Hg6Sb5Br7 (Pa-3) by ML-HSE06 hybrid DFT => estimated band gap 2.14 eV
Na3CrTe2Se2 (Cmm2) by ML-HSE06 hybrid DFT => estimated band gap 0.09 eV
ScTi2MnSbO4 (P21/c) by ML-HSE06 hybrid DFT => estimated band gap 0.00 eV
Mg2FeGaAl2O8 (C2221) by ML-HSE06 hybrid DFT => estimated band gap 3.89 eV
Hf4NbSn2Ge7 (P-1) by ML-HSE06 hybrid DFT => estimated band gap 0.00 eV
B3GaSb4 (P-43m) by ML-GW (G0W0@HSE06) => estimated band gap 0.74 eV
AlNHF (P21) by an ML model of an optimally tuned hybrid with spin-orbit coupling => estimated band gap 7.43 eV
NaLi2AgSn2Cl8 (R-3) by ML-HSE06 hybrid DFT => estimated band gap 4.12 eV